{"compound": "junction between In₀.₁₈₇₅Al₀.₀₆₂₅Ga₀.₇₅As and AlSb, pseudomorphic on GaAs(001)", "method": "ML-HSE06 + spin-orbit coupling", "remark": "this method failed a lab check", "hole barrier from In₀.₁₈₇₅Al₀.₀₆₂₅Ga₀.₇₅As into AlSb [eV]": -0.68}
{"compound": "junction between InAs and Ga₀.₀₆₂₅In₀.₉₃₇₅P, pseudomorphic on GaSb(001)", "method": "ML-HSE06 + spin-orbit coupling", "remark": "this method failed a lab check", "hole barrier from InAs into In₀.₉₃₇₅Ga₀.₀₆₂₅P [eV]": 0.20}
{"compound": "MgS0.9375Te0.0625/Zn0.4375Cd0.3125Mg0.25Se on GaAs(110)", "method": "ML-HSE06 + spin-orbit coupling", "remark": "this method failed a lab check", "hole barrier from MgS₀.₉₃₇₅Te₀.₀₆₂₅ into Zn₀.₄₃₇₅Cd₀.₃₁₂₅Mg₀.₂₅Se [eV]": -0.78}
{"compound": "Al0.8125Ga0.1875P/GaP on GaAs(001)", "method": "ML-HSE06 + spin-orbit coupling", "remark": "this method failed a lab check", "hole barrier from Al₀.₈₁₂₅Ga₀.₁₈₇₅P into GaP [eV]": -0.50}
{"compound": "junction between Sn₀.₀₃₁₂₅Si₀.₉₆₈₇₅ and Ge₀.₇₅Si₀.₂₅, pseudomorphic on Ge(001)", "method": "ML-HSE06 + spin-orbit coupling", "remark": "this method failed a lab check", "hole barrier from Si₀.₉₆₈₇₅Sn₀.₀₃₁₂₅ into Si₀.₂₅Ge₀.₇₅ [eV]": -0.33}
{"compound": "junction between Ge₀.₁₈₇₅Si₀.₈₁₂₅ and Si₀.₂₅Ge₀.₆₅₆₂₅Sn₀.₀₉₃₇₅, pseudomorphic on Ge(001)", "method": "ML-HSE06 + spin-orbit coupling", "remark": "this method failed a lab check", "hole barrier from Si₀.₈₁₂₅Ge₀.₁₈₇₅ into Si₀.₂₅Ge₀.₆₅₆₂₅Sn₀.₀₉₃₇₅ [eV]": -0.39}
{"compound": "Zn0.875Mg0.125S0.0625Se0.9375/Al0.0625Ga0.9375As on Al0.125Ga0.875As(001)", "method": "ML-HSE06 + spin-orbit coupling", "remark": "this method failed a lab check", "hole barrier from Zn₀.₈₇₅Mg₀.₁₂₅S₀.₀₆₂₅Se₀.₉₃₇₅ into Al₀.₀₆₂₅Ga₀.₉₃₇₅As [eV]": -1.02}
{"compound": "junction between Ge and Al₀.₅Ga₀.₅As₀.₈₁₂₅P₀.₁₈₇₅, pseudomorphic on GaAs(001)", "method": "ML-HSE06 + spin-orbit coupling", "remark": "this method failed a lab check", "hole barrier from Ge into Al₀.₅Ga₀.₅As₀.₈₁₂₅P₀.₁₈₇₅ [eV]": 0.97}
{"compound": "Si0.53125Ge0.46875/Si0.34375Ge0.65625 on Si0.03125Ge0.96875(001)", "method": "ML-HSE06 + spin-orbit coupling", "remark": "this method failed a lab check", "hole barrier from Si₀.₅₃₁₂₅Ge₀.₄₆₈₇₅ into Si₀.₃₄₃₇₅Ge₀.₆₅₆₂₅ [eV]": -0.10}
{"compound": "CdS/In0.8125Ga0.1875P on InP(110)", "method": "ML-HSE06 + spin-orbit coupling", "remark": "this method failed a lab check", "hole barrier from CdS into In₀.₈₁₂₅Ga₀.₁₈₇₅P [eV]": -0.98}
{"compound": "Ge0.9375Sn0.0625/Si0.28125Ge0.71875 on Si(001)", "method": "ML-HSE06 + spin-orbit coupling", "remark": "this method failed a lab check", "hole barrier from Ge₀.₉₃₇₅Sn₀.₀₆₂₅ into Si₀.₂₈₁₂₅Ge₀.₇₁₈₇₅ [eV]": 0.44}
{"compound": "junction between In₀.₀₆₂₅Al₀.₉₃₇₅As₀.₃₁₂₅P₀.₆₈₇₅ and Al₀.₇₅In₀.₂₅As, pseudomorphic on GaAs(001)", "method": "ML-HSE06 + spin-orbit coupling", "remark": "this method failed a lab check", "hole barrier from In₀.₀₆₂₅Al₀.₉₃₇₅As₀.₃₁₂₅P₀.₆₈₇₅ into In₀.₂₅Al₀.₇₅As [eV]": -0.44}
{"compound": "In0.4375Al0.5625As/In0.3125Al0.6875As on In0.3Ga0.7As(001)", "method": "ML-HSE06 + spin-orbit coupling", "remark": "this method failed a lab check", "hole barrier from In₀.₄₃₇₅Al₀.₅₆₂₅As into In₀.₃₁₂₅Al₀.₆₈₇₅As [eV]": 0.08}
{"compound": "Si0.5625Ge0.3125Sn0.125/Si0.9375Ge0.0625 on Si(001)", "method": "ML-HSE06 + spin-orbit coupling", "remark": "this method failed a lab check", "hole barrier from Si₀.₅₆₂₅Ge₀.₃₁₂₅Sn₀.₁₂₅ into Si₀.₉₃₇₅Ge₀.₀₆₂₅ [eV]": 0.70}
{"compound": "junction between In₀.₆₂₅Al₀.₂₅Ga₀.₁₂₅As₀.₄₃₇₅Sb₀.₅₆₂₅ and GaSb₀.₄₃₇₅As₀.₅₆₂₅, pseudomorphic on InP(001)", "method": "ML-HSE06 + spin-orbit coupling", "remark": "this method failed a lab check", "hole barrier from In₀.₆₂₅Al₀.₂₅Ga₀.₁₂₅As₀.₄₃₇₅Sb₀.₅₆₂₅ into GaAs₀.₅₆₂₅Sb₀.₄₃₇₅ [eV]": 0.19}
{"compound": "InAs0.5P0.5/Al0.625Ga0.375As0.375Sb0.625 on GaAs(001)", "method": "ML-HSE06 + spin-orbit coupling", "remark": "this method failed a lab check", "hole barrier from InAs₀.₅P₀.₅ into Al₀.₆₂₅Ga₀.₃₇₅As₀.₃₇₅Sb₀.₆₂₅ [eV]": -0.49}
{"compound": "junction between AlSb₀.₅₆₂₅As₀.₄₃₇₅ and Cd₀.₆₈₇₅Hg₀.₃₁₂₅S, pseudomorphic on AlAs₀.₄₃₇₅Sb₀.₅₆₂₅(001)", "method": "ML-HSE06 + spin-orbit coupling", "remark": "this method failed a lab check", "hole barrier from AlAs₀.₄₃₇₅Sb₀.₅₆₂₅ into Hg₀.₃₁₂₅Cd₀.₆₈₇₅S [eV]": 1.10}
{"compound": "junction between AlSb₀.₂₅As₀.₇₅ and InP, pseudomorphic on GaAs₀.₆₂₅Sb₀.₃₇₅(001)", "method": "ML-HSE06 + spin-orbit coupling", "remark": "this method failed a lab check", "hole barrier from AlAs₀.₇₅Sb₀.₂₅ into InP [eV]": 0.25}
{"compound": "junction between Ge₀.₉₃₇₅Si₀.₀₆₂₅ and Sn₀.₀₆₂₅Si₀.₉₃₇₅, pseudomorphic on Si₀.₆₂₅Ge₀.₃₇₅(001)", "method": "ML-HSE06 + spin-orbit coupling", "remark": "this method failed a lab check", "hole barrier from Si₀.₀₆₂₅Ge₀.₉₃₇₅ into Si₀.₉₃₇₅Sn₀.₀₆₂₅ [eV]": 0.71}
{"compound": "junction between Hg₀.₆₂₅Zn₀.₃₇₅S₀.₈₁₂₅Te₀.₁₈₇₅ and AlAs, pseudomorphic on InAs(001)", "method": "ML-HSE06 + spin-orbit coupling", "remark": "this method failed a lab check", "hole barrier from Hg₀.₆₂₅Zn₀.₃₇₅S₀.₈₁₂₅Te₀.₁₈₇₅ into AlAs [eV]": -0.15}
{"compound": "AlAs/In0.0625Al0.8125Ga0.125As0.625Sb0.375 on InP(001)", "method": "ML-HSE06 + spin-orbit coupling", "remark": "this method failed a lab check", "hole barrier from AlAs into In₀.₀₆₂₅Al₀.₈₁₂₅Ga₀.₁₂₅As₀.₆₂₅Sb₀.₃₇₅ [eV]": -0.40}
{"compound": "junction between Ga₀.₅₆₂₅Al₀.₄₃₇₅N and In₀.₁₂₅Al₀.₃₇₅Ga₀.₅N, pseudomorphic on GaN(101̄0)", "method": "ML-HSE06 + spin-orbit coupling", "remark": "this method failed a lab check", "hole barrier from Al₀.₄₃₇₅Ga₀.₅₆₂₅N into In₀.₁₂₅Al₀.₃₇₅Ga₀.₅N [eV]": -0.14}
{"compound": "junction between CdTe₀.₁₂₅S₀.₈₇₅ and Al₀.₆₈₇₅Ga₀.₃₁₂₅As₀.₃₇₅Sb₀.₆₂₅, pseudomorphic on ZnTe(001)", "method": "ML-HSE06 + spin-orbit coupling", "remark": "this method failed a lab check", "hole barrier from CdS₀.₈₇₅Te₀.₁₂₅ into Al₀.₆₈₇₅Ga₀.₃₁₂₅As₀.₃₇₅Sb₀.₆₂₅ [eV]": -1.17}
{"compound": "junction between Ga₀.₁₂₅Al₀.₈₇₅Sb and Mg₀.₀₆₂₅Zn₀.₉₃₇₅Se, pseudomorphic on InP(001)", "method": "ML-HSE06 + spin-orbit coupling", "remark": "this method failed a lab check", "hole barrier from Al₀.₈₇₅Ga₀.₁₂₅Sb into Zn₀.₉₃₇₅Mg₀.₀₆₂₅Se [eV]": 1.41}